# Predictions of a model fitted to DFT for known or invented materials

Q: What does ML-r2SCAN give for Ho₃CuGeS₇ in #173 (at 300 K)?
A: The thermal diffusivity due to phonons is 1.0 mm²/s.

Q: What does ML-r2SCAN give for Ag₃ReO₄Te in #19 (at 300 K)?
A: The thermal diffusivity due to phonons is 0.28 mm²/s.

Q: What does ML-r2SCAN give for BaSnF₆ in #163 (at 300 K)?
A: The thermal diffusivity due to phonons is 0.5 mm²/s.

Q: What does ML-r2SCAN give for Ba₄RhNbO₈ in #65 (at 300 K)?
A: The thermal diffusivity due to phonons is 2.1 mm²/s.

Q: What does ML-r2SCAN give for Ba₂LaRuO₆ in #7 (at 300 K)?
A: The thermal diffusivity due to phonons is 0.6 mm²/s.

Task: estimate the ML-r2SCAN result for Li₄Ca₃C₂N₆ in #12 (at 300 K).
Answer: thermal diffusivity due to phonons 1.3 mm²/s

Q: What does ML-r2SCAN give for Rb₂(SN₂)F₂ in #9 (at 300 K)?
A: The thermal diffusivity due to phonons is 0.5 mm²/s.

Task: estimate the ML-r2SCAN result for La₅Tc₂Te₆O₆ in #12 (at 300 K).
Answer: thermal diffusivity due to phonons 1.5 mm²/s